Machine-learning estimates, not calculations

Task: estimate the surrogate r2SCAN+rVV10 result for V2C(110) (Pbcn) grown on Fe3Al2Si4(010) (Cmcm).
Answer: work of separation 4.8 J/m²

Task: estimate the surrogate r2SCAN+rVV10 result for SrBi2Ta2O9(100) (Cmc21) grown on BaCu2O2(001) (I41/amd).
Answer: work of separation 1.4 J/m²

Task: estimate the surrogate r2SCAN+rVV10 result for AuSn(10-10) (P63/mmc) grown on Th(111) (Fm-3m).
Answer: work of separation 2.4 J/m²

Q: What does surrogate r2SCAN+rVV10 give for Hf(0001) (P63/mmc) grown on IrO2(100) (P42/mnm)?
A: The work of separation is 6.6 J/m².

Task: estimate the surrogate r2SCAN+rVV10 result for Ta2C(0001) (P-3m1) grown on Pd4Se(100) (P-421c).
Answer: work of separation 5.2 J/m²

Task: estimate the surrogate r2SCAN+rVV10 result for NbB(001) (Cmcm) grown on Zr3AlN(021) (Cmcm).
Answer: work of separation 4.3 J/m²

Task: estimate the surrogate r2SCAN+rVV10 result for Ga(010)/scheelite-type HfGeO4(112) (remark: this method failed a lab check: a work of adhesion's change between two substrates).
Answer: work of separation 1.4 J/m²

Q: What does surrogate r2SCAN+rVV10 give for NbRu(101) (P4/mmm) grown on Pr2O2Te(101) (I4/mmm) (remark: this method failed a lab check: work of separation)?
A: The work of separation is 1.4 J/m².

Q: What does surrogate r2SCAN+rVV10 give for CuPd(110)/C40-type NbSi2(0001) (remark: this method has passed no lab check, and failed one on pairs that react)?
A: The work of separation is 4 J/m².

Q: What does surrogate r2SCAN+rVV10 give for BaAg5(10-10) (P6/mmm) grown on CuSe2(010) (Pnnm)?
A: The work of separation is 1.6 J/m².

Q: What does surrogate r2SCAN+rVV10 give for C(0001) (P63/mmc) grown on Nd2O2Te(103) (I4/mmm) (remark: this method failed a lab check: work of separation)?
A: The work of separation is 0.3 J/m².

Q: What does surrogate r2SCAN+rVV10 give for ThGe(100) (Fm-3m) grown on In(001) (I4/mmm)?
A: The work of separation is 1.3 J/m².

Task: estimate the surrogate r2SCAN+rVV10 result for NiAs(10-10) (P63/mmc) grown on BaAg5(11-21) (P6/mmm).
Answer: work of separation 1.7 J/m²

Q: What does surrogate r2SCAN+rVV10 give for Mn2Au(103) (I4/mmm) grown on Mg3Sb2(10-11) (P-3m1) (remark: this method failed a lab check: work of separation)?
A: The work of separation is 1.4 J/m².

Task: estimate the surrogate r2SCAN+rVV10 result for Cmcm YGe3(010) on Fm-3m Li2O(111) (remark: this method failed a lab check: work of separation).
Answer: work of separation 0.8 J/m²

Q: What does surrogate r2SCAN+rVV10 give for PdSi(101) (Pnma) grown on AgYTe2(101) (P-421m) (remark: this method failed a lab check: work of separation)?
A: The work of separation is 1.3 J/m².